Surrogate-model predictions

crystal & method & ideal work of separation (W$_{sep}$) [J m⁻²] \\
\hline
cubic Nb$_3$Pt(110) on an orthorhombic ZrSi(001) substrate & ML-r2SCAN+rVV10 & 4.01 \\